A fitted model's guesses (not first-principles results).

1. Ni(001) in contact with olivine-type BeAl$_2$O$_4$(100): ML-r²SCAN+rVV10 with HSE06 band edges Φ$_{Bn}$ 5.01 eV
2. Re(0001) on Na2O(111) (antifluorite structure): ML-r²SCAN+rVV10 with HSE06 band edges Φ$_{Bn}$ 2.60 eV
3. Au(111) in contact with Hf-terminated orthorhombic perovskite-type SrHfO$_3$(101): ML-r²SCAN+rVV10 with HSE06 band edges Φ$_{Bn}$ 3.32 eV
4. V(110) on BaO-ended BaSnO3(001) (cubic perovskite structure): ML-r²SCAN+rVV10 with HSE06 band edges Φ$_{Bn}$ -0.74 eV